{"formula": "Zn3ZrS5", "sg": "Pmma", "case": "S vacancy, in the growth that favours it most", "xc": "ML-r²SCAN with HSE06 band edges", "remark": "further charges may be stable", "formation energy ΔEf with the Fermi level at the center of the bandgap [eV]": 0.85}
{"formula": "Sc2Si2O7 (scandium pyrosilicate)", "sg": "P4_12_12, tetragonal", "case": "F-on-O substitution", "xc": "an ML model of the study of a defect (r²SCAN, against HSE06's band edges, with one trapped carrier's self-interaction removed)", "remark": "further charges may be stable", "formation energy of the defect with the Fermi level at mid-gap, under growth conditions that favour it [eV]": -0.20}
{"formula": "Nb5Ge", "sg": "C2/m, monoclinic", "xc": "ML-r²SCAN", "bulk modulus [GPa]": 177}
{"formula": "K2AcReSb4", "sg": "P-1, triclinic", "xc": "ML-r²SCAN", "predicted Eg [eV]": 0.46}
{"formula": "thallium(0001)/aluminum fluoride (01−12) (rhombohedral trifluoride structure) stack", "xc": "ML-r²SCAN+rVV10 with HSE06 band edges", "n-type SBH [eV]": 1.30}
{"formula": "Cs6ZnAs2Te", "sg": "R-3m, rhombohedral", "xc": "ML-r²SCAN and r²SCAN+rVV10", "ε(0)": 8.9}
{"formula": "ordered K0.5Rb0.5GaIClF2", "sg": "P4/mmm, tetragonal", "xc": "ML-r²SCAN", "conduction-band effective mass [m₀]": 0.43}
{"formula": "Ti5Se4(110)/cadmium oxide (100)", "xc": "ML-r²SCAN+rVV10", "remark": "this method failed a lab check", "work of separation (WoS) [J m⁻²]": 1.37}